Machine-learning estimates, not calculations

At the surrogate r2SCAN+rVV10 level, Pm3̄m LaPb₃ (100) grown on Fm3̄m MgS (100) (remark: this method failed a lab check: work of separation) shows an ideal work of separation of 0.64 J/m2.

At the surrogate r2SCAN+rVV10 level, Pb (001) deposited on delafossite-structured PdCoO₂ (011̄2) (remark: this method has passed no lab check, and failed one on pairs that react) shows an ideal work of separation of 1.23 J/m2.

According to surrogate r2SCAN+rVV10, Pm3̄m LaPd₃ (110) grown on P4₁32 Nb₃Al₂C (110) has an ideal work of separation of 4.3 J/m2.

At the surrogate r2SCAN+rVV10 level, Fm-3m Pt(100) on P4/mbm KAlF4(001) (remark: this method failed a lab check: work of separation) shows an ideal work of separation of 0.23 J/m2.

At the surrogate r2SCAN+rVV10 level, P4₂/mnm ZnF₂ (100) grown on Fm3̄m GeTe (100) shows an ideal work of separation of 0.31 J/m2.

According to surrogate r2SCAN+rVV10, Pbca PdSe₂ (001) grown on P4̄2m AgIn₅Se₈ (001) has an ideal work of separation of 0.39 J/m2.

According to surrogate r2SCAN+rVV10, P4/mbm V₃B₂ (201) grown on I4̄2d CuInSe₂ (110) (remark: this method failed a lab check: work of separation) has an ideal work of separation of 2.17 J/m2.

At the surrogate r2SCAN+rVV10 level, Pm3̄m RuAl (100) grown on P6₃/mmc PtSb (101̄1) shows an ideal work of separation of 4.2 J/m2.

At the surrogate r2SCAN+rVV10 level, Fm3̄m Al (100) grown on P4̄m2 InGaAs₂ (001) [zincblende (100)] (remark: this method failed a lab check: work of separation) shows an ideal work of separation of 1.12 J/m2.

At the surrogate r2SCAN+rVV10 level, P6/mmm NbAu₂ (101̄1) grown on Pm3̄m NbO (100) shows an ideal work of separation of 3.54 J/m2.

At the surrogate r2SCAN+rVV10 level, P21/m ZrTe3(001) on I4/mmm Th2N2Te(103) (remark: this method failed a lab check: work of separation) shows an ideal work of separation of 0.56 J/m2.

At the surrogate r2SCAN+rVV10 level, Pm3̄m TiIr₃ (110) grown on Pnma YScO₃ (100) (remark: this method failed a lab check: work of separation) shows an ideal work of separation of 2.42 J/m2.

At the surrogate r2SCAN+rVV10 level, P4₂/mmc PtS (112) grown on I4/mmm Ba₂ZnN₂ (101) shows an ideal work of separation of 1.22 J/m2.

According to surrogate r2SCAN+rVV10, P6₃/mmc Mg (101̄0) grown on P3̄m1 CaZn₂As₂ (101̄1) (remark: this method failed a lab check: work of separation) has an ideal work of separation of 0.78 J/m2.

According to surrogate r2SCAN+rVV10, Immm Sr₂PdO₃ (001) grown on Fm3̄m HoN (100) has an ideal work of separation of 1.3 J/m2.

According to surrogate r2SCAN+rVV10, Pm3̄m LuPd (111) grown on I4₁/amd Mo₂N (001) has an ideal work of separation of 2.98 J/m2.

At the surrogate r2SCAN+rVV10 level, P6₃/mmc Re (101̄0) grown on I4̄ BAsO₄ (100) (remark: this method failed a lab check: work of separation) shows an ideal work of separation of 2.28 J/m2.

At the surrogate r2SCAN+rVV10 level, R3̄m PdCoO₂ (0001) grown on P4₂/nmc ZrO₂ (001) (remark: this method failed a lab check: work of separation) shows an ideal work of separation of 2.26 J/m2.

At the surrogate r2SCAN+rVV10 level, P-3m1 CaMg2As2(10-11) on Pnnm In4Se3(010) shows an ideal work of separation of 0.37 J/m2.

At the surrogate r2SCAN+rVV10 level, P4̄2₁m AgYTe₂ (100) grown on F4̄3m BeS (110) shows an ideal work of separation of 0.54 J/m2.

According to surrogate r2SCAN+rVV10, Fd3̄m ZnGa₂O₄ (100) grown on Im3̄ IrP₃ (100) has an ideal work of separation of 1.89 J/m2.

According to surrogate r2SCAN+rVV10, F4̄3m SiGe (110) grown on P3̄m1 Mg₃Sb₂ (0001) has an ideal work of separation of 1.14 J/m2.

At the surrogate r2SCAN+rVV10 level, Ce (111) deposited on C49-structured ZrSi₂ (001) (remark: this method has passed no lab check, and failed one on pairs that react) shows an ideal work of separation of 2.8 J/m2.

According to surrogate r2SCAN+rVV10, P3̄m1 Co₂AlSi₂ (112̄0) grown on Fm3̄m SrO (100) (remark: this method failed a lab check: work of separation) has an ideal work of separation of 0.98 J/m2.